# Properties predicted by machine learning

Compound & Symmetry & System & Theory & Remark & Result \\
\hline
Mg2PN3(100)/YB4(001) junction, lattice match 3 & - & - & ML-r2SCAN+rVV10 & this method failed a lab check & ideal work of separation (W_sep) 2.4 J/m2 \\
CaTh3N4 & Pm-3m & neutral N vacancy, N-rich & ML-r2SCAN & - & formation energy 4.3 eV \\
titanium nickel stannide & #216 & Sn_Ti + Ti_Sn antisite pair, charge: 0 & ML-r2SCAN & - & defect formation energy E_form of a closely spaced antisite pair 3.7 eV \\
interface between Be3Tc and a-Al2O3 & - & - & ML-r2SCAN & a learned potential made the glass; this method failed a lab check & effective gate work function φ_m,eff 3.8 eV \\
1L MoSe2 in contact with 1T-TaS2 & - & - & ML-r2SCAN+rVV10 with HSE06 band edges & this method failed a lab check & Φ_Bn 1.3 eV \\
Cu8AgSb7F38 & #4 & - & ML-HSE06 & - & electronic part of the relative permittivity (ε_el) 2.7 \\
amorphous Si17.6Mg9.8Al7.9Ta2.3O62.5 & - & - & an ML model of a learned potential & - & mass density 2.9 g/cm3 \\
BaC6Te & R3c & at 300 K & ML-r2SCAN & - & lattice thermal conductivity without isotope scattering 3.0 W/m·K \\